{"compound": "Rb₂Na₂TiGe₂PbO₉", "space_group": "Pna2₁", "method": "ML-r2SCAN", "electron polaron stabilization energy [meV]": 219}
{"compound": "CaCB₂O₆", "space_group": "R3̄", "method": "ML-r2SCAN", "electron polaron stabilization energy [meV]": 315}
{"compound": "rubidium silver iodide Rb₂AgI₃", "space_group": "Pnma", "method": "ML-r²SCAN+rVV10 and r²SCAN", "electron polaron stabilization energy [meV]": 28}
{"compound": "rubidium scandium zirconium sulfide RbScZrS₄", "space_group": "Imma", "method": "ML-r2SCAN", "electron polaron stabilization energy [meV]": 83}
{"compound": "Pd₂ZnHfTm₂O₁₀", "space_group": "P1̄", "method": "ML-r2SCAN", "electron polaron stabilization energy [meV]": 148}
{"compound": "YGa7N8", "space_group": "P312", "method": "ML-r2SCAN", "electron polaron stabilization energy [meV]": 42}
{"compound": "K2WO2Se2", "space_group": "C2/c", "method": "ML-r²SCAN+rVV10 and r²SCAN", "electron polaron stabilization energy [meV]": 96}
{"compound": "Ca₂SSe", "space_group": "R3̄m", "method": "ML-r²SCAN+rVV10 and r²SCAN", "electron polaron stabilization energy [meV]": 55}
{"compound": "strontium cadmium zirconium sulfide Sr₂CdZrS₅", "space_group": "Cmc2₁", "method": "ML-r2SCAN", "electron polaron stabilization energy [meV]": 81}
{"compound": "sodium lanthanum yttrium telluride Na₁₂La₃YTe₁₂", "space_group": "Pmma", "method": "ML-r²SCAN+rVV10 and r²SCAN", "electron polaron stabilization energy [meV]": 58}
{"compound": "As4Nb2O11", "space_group": "P-1", "method": "ML-r2SCAN", "electron polaron stabilization energy [meV]": 280}
{"compound": "barium strontium zinc phosphide BaSrZnP₂", "space_group": "P2₁/c", "method": "ML-r²SCAN+rVV10 and r²SCAN", "electron polaron stabilization energy [meV]": 32}
{"compound": "thorium tin selenide ThSnSe₃", "space_group": "Cmcm", "method": "ML-r²SCAN+rVV10 and r²SCAN", "electron polaron stabilization energy [meV]": 28}
{"compound": "In₃Zn₄AlHo₄Te₁₂Se₄", "space_group": "P4̄", "method": "ML-r²SCAN+rVV10 and r²SCAN", "electron polaron stabilization energy [meV]": 20}
{"compound": "CsSO₂F", "space_group": "P2₁/m", "method": "ML-r²SCAN+rVV10 and r²SCAN", "electron polaron stabilization energy [meV]": 246}
{"compound": "Na3Be6P4S", "space_group": "P21", "method": "ML-r²SCAN+rVV10 and r²SCAN", "electron polaron stabilization energy [meV]": 45}